Estimates for ideal, clean interfaces

Fe (110) (Im3̄m)/IrGe₄ (101̄1) (P3₁21) interface
functional: ML-estimated r2SCAN+rVV10
work of separation: 3.37 J/m^2

KTaO₃ (110) (Pm3̄m)/BaCu₂Se₂ (100) (Pnma) interface
functional: ML-estimated r2SCAN+rVV10
work of separation: 1.17 J/m^2

ZnTe (110) (F4̄3m)/Na₃OCl (100) (Pm3̄m) interface
functional: ML-estimated r2SCAN+rVV10
work of separation: 0.47 J/m^2

CoGa (110) (Pm3̄m)/BaBiO₃ (101̄) (C2/m) interface
functional: ML-estimated r2SCAN+rVV10
remark: this method failed a lab check: work of separation
work of separation: 2 J/m^2

P63/mmc Ti(10-10) on C2/m NbTe2(20-1)
functional: ML-estimated r2SCAN+rVV10
work of separation: 2.31 J/m^2

P4/mmm MnPd(001) on Fd-3m Si(110)
functional: ML-estimated r2SCAN+rVV10
remark: this method failed a lab check: work of separation
work of separation: 3.56 J/m^2

Nb₃Au (110) (Pm3̄n)/WC (112̄0) (P6̄m2) interface
functional: ML-estimated r2SCAN+rVV10
work of separation: 5.2 J/m^2

NiSi (001) (Pnma)/Ni (100) (Fm3̄m) interface
functional: ML-estimated r2SCAN+rVV10
work of separation: 4.16 J/m^2

W₂C (101)/Zr (0001) interface
functional: ML-estimated r2SCAN+rVV10
remark: this method has passed no lab check, and failed one on pairs that react
work of separation: 4.76 J/m^2

P63/mmc Ho(10-10) on Fm-3m Pt(111)
functional: ML-estimated r2SCAN+rVV10
work of separation: 5.13 J/m^2

Ca₄Bi₂O (001) (I4/mmm)/SrTe (100) (Fm3̄m) interface
functional: ML-estimated r2SCAN+rVV10
work of separation: 0.87 J/m^2

PdTe (101̄1) (P6₃/mmc)/AuSn (101̄1) (P6₃/mmc) interface
functional: ML-estimated r2SCAN+rVV10
work of separation: 1.53 J/m^2